Ni3Pt13Cu2 in I-4m2, tetragonal was studied in ML-DFT (r2SCAN), where its hyperbolic spectral bandwidth Δ(ħω) equals 0.000 eV. Ta2Rh9Mn in P4/mmm was studied in ML-DFT (r2SCAN), where its hyperbolic spectral bandwidth Δ(ħω) equals 0.000 eV. CaMg14O in P-6m2, hexagonal was studied in ML-DFT (r2SCAN), where its hyperbolic spectral bandwidth Δ(ħω) equals 0.000 eV. ScPd2P in Cmcm, orthorhombic was studied in ML-DFT (r2SCAN), where its hyperbolic spectral bandwidth Δ(ħω) equals 0.000 eV. Within ML-DFT (r2SCAN), Ti2NbIr2PdRuSe2 in P4/nmm, tetragonal is found to have a hyperbolic spectral bandwidth Δ(ħω) of 0.001 eV. Within ML-DFT (r2SCAN), La2YPdPt2Sn3 in Amm2, orthorhombic is found to have a hyperbolic spectral bandwidth Δ(ħω) of 0.000 eV. Rh5Ag2In in I4/mmm was studied in ML-DFT (r2SCAN), where its hyperbolic spectral bandwidth Δ(ħω) equals 0.000 eV. Ba2RhSi in R3m, rhombohedral was studied in ML-r2SCAN+rVV10, where its hyperbolic spectral bandwidth Δ(ħω) equals 0.004 eV. Si3O in Immm, orthorhombic was studied in ML-DFT (r2SCAN), where its hyperbolic spectral bandwidth Δ(ħω) equals 0.001 eV. Within ML-DFT (r2SCAN), Y2TiRh2 in I4/m is found to have a hyperbolic spectral bandwidth Δ(ħω) of 0.000 eV. Within ML-DFT (r2SCAN), Cr3ZrS4 in Amm2, orthorhombic is found to have a hyperbolic spectral bandwidth Δ(ħω) of 0.000 eV. W3N2 in I4/mmm, tetragonal was studied in ML-DFT (r2SCAN), where its hyperbolic spectral bandwidth Δ(ħω) equals 0.001 eV. Au2Mg3Ga in Pmc21, orthorhombic was studied in ML-DFT (r2SCAN), where its hyperbolic spectral bandwidth Δ(ħω) equals 0.000 eV. Within ML-DFT (r2SCAN), BaCd2Zn9 in I41/amd, tetragonal is found to have a hyperbolic spectral bandwidth Δ(ħω) of 0.000 eV. La3HfNb4Si2Pt5 in C2/m, monoclinic was studied in ML-DFT (r2SCAN), where its hyperbolic spectral bandwidth Δ(ħω) equals 0.000 eV. La8Rh3P3N in R-3m, rhombohedral was studied in ML-DFT (r2SCAN), where its hyperbolic spectral bandwidth Δ(ħω) equals 0.000 eV. AlNi3TeIrO10 in Immm was studied in ML-r2SCAN+U, where its hyperbolic spectral bandwidth Δ(ħω) equals 0.003 eV. Pd8As2S in C2/m was studied in ML-DFT (r2SCAN), where its hyperbolic spectral bandwidth Δ(ħω) equals 0.000 eV. Ir4Pt3Zn in Immm was studied in ML-DFT (r2SCAN), where its hyperbolic spectral bandwidth Δ(ħω) equals 0.000 eV. Within ML-DFT (r2SCAN), La6Mg16Zn3W7 in Pna21 is found to have a hyperbolic spectral bandwidth Δ(ħω) of 0.000 eV. AgOPb in Pnma was studied in ML-DFT (r2SCAN), where its hyperbolic spectral bandwidth Δ(ħω) equals 0.379 eV. Within ML-DFT (r2SCAN), NbMgPdZn in I-4m2, tetragonal is found to have a hyperbolic spectral bandwidth Δ(ħω) of 0.000 eV. Within ML-DFT (r2SCAN), SrPt2RuGa4 in R-3m, rhombohedral is found to have a hyperbolic spectral bandwidth Δ(ħω) of 0.001 eV. Mo5As4 in I4/m, tetragonal was studied in ML-DFT (r2SCAN), where its hyperbolic spectral bandwidth Δ(ħω) equals 0.000 eV. BaMg2GeSi in I4mm was studied in ML-DFT (r2SCAN), where its hyperbolic spectral bandwidth Δ(ħω) equals 0.000 eV. Within ML-DFT (r2SCAN), Sr6Ti7NbZnAu7 in Immm, orthorhombic is found to have a hyperbolic spectral bandwidth Δ(ħω) of 0.000 eV. In4Al3 in P-1, triclinic was studied in ML-DFT (r2SCAN), where its hyperbolic spectral bandwidth Δ(ħω) equals 0.000 eV. Within ML-r2SCAN+rVV10, Ga9Ni10Ir4Rh2 in P4/mmm is found to have a hyperbolic spectral bandwidth Δ(ħω) of 0.000 eV. Within ML-r2SCAN+rVV10, Sn2Ru2Se5O in P2/m, monoclinic is found to have a hyperbolic spectral bandwidth Δ(ħω) of 0.005 eV. LaAu8Al4 in I4/mmm, tetragonal was studied in ML-DFT (r2SCAN), where its hyperbolic spectral bandwidth Δ(ħω) equals 0.000 eV. Within ML-DFT (r2SCAN), Ti2Al6V2Zn in P-4m2, tetragonal is found to have a hyperbolic spectral bandwidth Δ(ħω) of 0.000 eV. Within ML-DFT (r2SCAN), Y3NiIn3Si2 in P-62m, hexagonal is found to have a hyperbolic spectral bandwidth Δ(ħω) of 0.000 eV.